Within ML-r2SCAN with hybrid band edges, the amorphous Hf₀.₉La₀.₁O₁.₆₇N₀.₁₉/3C-SiC insulator-semiconductor interface (remark: a learned potential made the glass; this method failed a lab check) is found to have a conduction-band edge of Hf₀.₉La₀.₁O₁.₆₇N₀.₁₉ above that of 3C-SiC of 2.25 eV. the amorphous Ti₀.₉Dy₀.₁O₁.₆₇N₀.₁₉/GaN insulator-semiconductor interface was studied in ML-r2SCAN with hybrid band edges (remark: a learned potential made the glass; this method failed a lab check; 4f levels left out), where its conduction-band edge of Ti₀.₉Dy₀.₁O₁.₆₇N₀.₁₉ above that of GaN equals 0.45 eV. the amorphous Nd₀.₆Ga₀.₄O₀.₉₁N₀.₃₉/4H-SiC insulator-semiconductor interface was studied in ML-r2SCAN with hybrid band edges (remark: a learned potential made the glass; this method failed a lab check; 4f levels left out), where its conduction-band edge of Nd₀.₆Ga₀.₄O₀.₉₁N₀.₃₉ above that of 4H-SiC equals -0.28 eV. the amorphous Ta₀.₉Ge₀.₁O₂.₄₅/GaAs insulator-semiconductor interface was studied in ML-r2SCAN with hybrid band edges (remark: a learned potential made the glass; this method failed a lab check), where its conduction-band edge of Ta₀.₉Ge₀.₁O₂.₄₅ above that of GaAs equals 1.17 eV. Within ML-r2SCAN with hybrid band edges, the amorphous La₀.₇Hf₀.₃ON₀.₄₃/4H-SiC insulator-semiconductor interface (remark: a learned potential made the glass; this method failed a lab check) is found to have a conduction-band edge of La₀.₇Hf₀.₃O₁N₀.₄₃ above that of 4H-SiC of -0.02 eV. the amorphous Sr₀.₇Si₀.₃O₁.₃/single-layer WS₂ insulator-semiconductor interface was studied in ML-r2SCAN with hybrid band edges (remark: a learned potential made the glass; this method failed a lab check), where its conduction-band edge of Sr₀.₇Si₀.₃O₁.₃ above that of WS₂ equals 3.32 eV. amorphous Si0.7Zn0.3O1.7 on InAs was studied in ML-r2SCAN with hybrid band edges (remark: a learned potential made the glass; this method failed a lab check), where its conduction-band edge of Si₀.₇Zn₀.₃O₁.₇ above that of InAs equals 3.76 eV. the amorphous Ga₀.₇Lu₀.₃O₁.₅/GaN insulator-semiconductor interface was studied in ML-r2SCAN with hybrid band edges (remark: a learned potential made the glass; this method failed a lab check), where its conduction-band edge of Ga₀.₇Lu₀.₃O₁.₅ above that of GaN equals 0.68 eV. amorphous Nb0.9Zr0.1O2.45 on Si3Ge was studied in ML-r2SCAN with hybrid band edges (remark: a learned potential made the glass; this method failed a lab check), where its conduction-band edge of Nb₀.₉Zr₀.₁O₂.₄₅ above that of Si₃Ge equals 0.37 eV. the amorphous Be₀.₅Hf₀.₅O₀.₉₁N₀.₃₉/single-layer MoSe₂ insulator-semiconductor interface was studied in ML-r2SCAN with hybrid band edges (remark: a learned potential made the glass; this method failed a lab check), where its conduction-band edge of Be₀.₅Hf₀.₅O₀.₉₁N₀.₃₉ above that of MoSe₂ equals 2.03 eV. Within ML-r2SCAN with hybrid band edges, the amorphous Al₀.₉Nd₀.₁O₀.₉₁N₀.₃₉/GaN insulator-semiconductor interface (remark: a learned potential made the glass; this method failed a lab check; 4f levels left out) is found to have a conduction-band edge of Al₀.₉Nd₀.₁O₀.₉₁N₀.₃₉ above that of GaN of 1.90 eV. Within ML-r2SCAN with hybrid band edges, the amorphous Ga₀.₉Zn₀.₁O₁.₄₅/4H-SiC insulator-semiconductor interface (remark: a learned potential made the glass; this method failed a lab check) is found to have a conduction-band edge of Ga₀.₉Zn₀.₁O₁.₄₅ above that of 4H-SiC of -1.11 eV. Within ML-r2SCAN with hybrid band edges, the amorphous Nd₀.₇Ti₀.₃O₁.₆₅/4H-SiC insulator-semiconductor interface (remark: a learned potential made the glass; this method failed a lab check; 4f levels left out) is found to have a conduction-band edge of Nd₀.₇Ti₀.₃O₁.₆₅ above that of 4H-SiC of 0.07 eV. amorphous Nb0.8Sr0.2O1.6N0.4 on 4H-SiC was studied in ML-r2SCAN with hybrid band edges (remark: a learned potential made the glass; this method failed a lab check), where its conduction-band edge of Nb₀.₈Sr₀.₂O₁.₆N₀.₄ above that of 4H-SiC equals -0.60 eV. Within ML-r2SCAN with hybrid band edges, the amorphous Ga₀.₅Si₀.₅O₁.₂₇N₀.₃₂/GaN insulator-semiconductor interface (remark: a learned potential made the glass; this method failed a lab check) is found to have a conduction-band edge of Ga₀.₅Si₀.₅O₁.₂₇N₀.₃₂ above that of GaN of 1.82 eV. the amorphous Ca₂Ho₂O₅/GaN insulator-semiconductor interface was studied in ML-r2SCAN with hybrid band edges (remark: a learned potential made the glass; this method failed a lab check; 4f levels left out), where its conduction-band edge of Ca₂Ho₂O₅ above that of GaN equals 1.22 eV. the amorphous AlO₁.₂₉As₀.₁₄/GaAs insulator-semiconductor interface was studied in ML-r2SCAN with hybrid band edges (remark: a learned potential made the glass; this method failed a lab check), where its conduction-band edge of Al₁O₁.₂₉As₀.₁₄ above that of GaAs equals 1.95 eV. the amorphous Sr₀.₈In₀.₂O₁.₁/GaN insulator-semiconductor interface was studied in ML-r2SCAN with hybrid band edges (remark: a learned potential made the glass; this method failed a lab check), where its conduction-band edge of Sr₀.₈In₀.₂O₁.₁ above that of GaN equals 0.47 eV. the amorphous Hf₀.₆Y₀.₄O₁.₈/single-layer MoTe₂ insulator-semiconductor interface was studied in ML-r2SCAN with hybrid band edges (remark: a learned potential made the glass; this method failed a lab check), where its conduction-band edge of Hf₀.₆Y₀.₄O₁.₈ above that of MoTe₂ equals 2.32 eV. the amorphous Ga₀.₉Tb₀.₁O₁.₀₉N₀.₂₇/GaN insulator-semiconductor interface was studied in ML-r2SCAN with hybrid band edges (remark: a learned potential made the glass; this method failed a lab check; 4f levels left out), where its conduction-band edge of Ga₀.₉Tb₀.₁O₁.₀₉N₀.₂₇ above that of GaN equals 0.32 eV. Within ML-r2SCAN with hybrid band edges, the amorphous P₂Zr₂O₇/GaN insulator-semiconductor interface (remark: a learned potential made the glass; this method failed a lab check) is found to have a conduction-band edge of P₂Zr₂O₇ above that of GaN of 2.73 eV. Within ML-r2SCAN with hybrid band edges, the amorphous Be₀.₆Ti₀.₄O₁.₄/4H-SiC insulator-semiconductor interface (remark: a learned potential made the glass; this method failed a lab check) is found to have a conduction-band edge of Be₀.₆Ti₀.₄O₁.₄ above that of 4H-SiC of -0.03 eV. Within ML-r2SCAN with hybrid band edges, the amorphous Hf₀.₈Sr₀.₂O₁.₅₄N₀.₁₇/single-layer MoS₂ insulator-semiconductor interface (remark: a learned potential made the glass; this method failed a lab check) is found to have a conduction-band edge of Hf₀.₈Sr₀.₂O₁.₅₄N₀.₁₇ above that of MoS₂ of 2.95 eV. Within ML-r2SCAN with hybrid band edges, the amorphous Ba₀.₉Nd₀.₁O₁.₀₅/4H-SiC insulator-semiconductor interface (remark: a learned potential made the glass; this method failed a lab check; 4f levels left out) is found to have a conduction-band edge of Ba₀.₉Nd₀.₁O₁.₀₅ above that of 4H-SiC of -0.54 eV. amorphous Si0.9Ga0.1O1.67N0.19 on GaN was studied in ML-r2SCAN with hybrid band edges (remark: a learned potential made the glass; this method failed a lab check), where its conduction-band edge of Si₀.₉Ga₀.₁O₁.₆₇N₀.₁₉ above that of GaN equals 3.42 eV. Within ML-r2SCAN with hybrid band edges, the amorphous BPO₄/4H-SiC insulator-semiconductor interface (remark: a learned potential made the glass; this method failed a lab check) is found to have a conduction-band edge of BPO₄ above that of 4H-SiC of 4.55 eV. amorphous Sc0.7Mg0.3O1.35 on AlGaAs2 was studied in ML-r2SCAN with hybrid band edges (remark: a learned potential made the glass; this method failed a lab check), where its conduction-band edge of Sc₀.₇Mg₀.₃O₁.₃₅ above that of AlGaAs₂ equals 1.35 eV. Within ML-r2SCAN with hybrid band edges, the amorphous Sc₀.₆Ga₀.₄O₁.₅/SiGe insulator-semiconductor interface (remark: a learned potential made the glass; this method failed a lab check) is found to have a conduction-band edge of Sc₀.₆Ga₀.₄O₁.₅ above that of SiGe of 1.38 eV. the amorphous Al₀.₇Ga₀.₃O₁.₅/GaAs insulator-semiconductor interface was studied in ML-r2SCAN with hybrid band edges (remark: a learned potential made the glass; this method failed a lab check), where its conduction-band edge of Al₀.₇Ga₀.₃O₁.₅ above that of GaAs equals 1.23 eV. Within ML-r2SCAN with hybrid band edges, after melting in r2SCAN, amorphous Hf0.5Si0.5O1.45N0.36 on InGaAs2 (remark: this method failed a lab check) is found to have a conduction-band edge of Hf₀.₅Si₀.₅O₁.₄₅N₀.₃₆ above that of InGaAs₂ of 3.16 eV. amorphous Ca0.9Mg0.1O1 on Ge was studied in ML-r2SCAN with hybrid band edges (remark: a learned potential made the glass; this method failed a lab check), where its conduction-band edge of Ca₀.₉Mg₀.₁O₁ above that of Ge equals 2.10 eV. the amorphous TiO₁.₇₁P₀.₁₉/4H-SiC insulator-semiconductor interface was studied in ML-r2SCAN with hybrid band edges (remark: a learned potential made the glass; this method failed a lab check), where its conduction-band edge of Ti₁O₁.₇₁P₀.₁₉ above that of 4H-SiC equals -0.22 eV.